Machine-learning estimates for known or invented materials (not simulated directly)

| compound | symmetry | method | interband contribution to ε<sub>2</sub> at 0.5 eV |
|---|---|---|---|
| Zr<sub>2</sub>Rh<sub>5</sub>TaSn<sub>2</sub> | P4/mbm, tetragonal | ML-r2SCAN | 57 |